Estimates for ideal, clean interfaces

- Pnma IrSi (011)/Fd-3m ZrMo2 (100): estimated r2SCAN+rVV10 ideal work of separation (W_sep) 4.64 J m-2